Rough figures, taken from calculations and perturbed at random

approximate HSE06 gives the vacancy–hydrogen complex (v_Si–H_i) in 3C-silicon carbide (remark: v_Si–H_i(+1) can rearrange into a lower defect; v_Si–H_i can rearrange into a lower defect) a (+1/0) defect level above the top of the valence band of 0.02 eV.